## film of HfB2(0001) on NaBr(100)
ML-r2SCAN+rVV10 with HSE06 band edges results
remark: this method failed a lab check
Schottky barrier to the conduction band: 1.19 eV

## film of Ta2C(0001) on rhombohedral Al2O3(0001), fit 3
ML-r2SCAN+rVV10 with HSE06 band edges results
remark: this method failed a lab check
Schottky barrier to the conduction band: 4.07 eV

## film of TiC(100) on ZnO(11-20)
ML-r2SCAN+rVV10 with HSE06 band edges results
remark: this method failed a lab check
Schottky barrier to the conduction band: 0.23 eV

## film of ZrSi2(010) on HfSiO4(110)
ML-r2SCAN+rVV10 with HSE06 band edges results
remark: this method failed a lab check
Schottky barrier to the conduction band: 1.96 eV

## film of PtSi(011) on Li3Sb(111)
ML-r2SCAN+rVV10 with HSE06 band edges results
remark: this method failed a lab check
Schottky barrier to the conduction band: 0.83 eV

## Fm-3m Pd(111) on I-42d CuBSe2(110)
ML-r2SCAN+rVV10 with HSE06 band edges results
remark: this method failed a lab check
Schottky barrier to the conduction band: 1.50 eV

## film of Cu(100) on Sc2O3(100)
ML-r2SCAN+rVV10 with HSE06 band edges results
remark: this method failed a lab check
Schottky barrier to the conduction band: 2.07 eV

## I41md NbP(001) on R-3m B6O(10-11)
ML-r2SCAN+rVV10 with HSE06 band edges results
remark: this method failed a lab check
Schottky barrier to the conduction band: 1.20 eV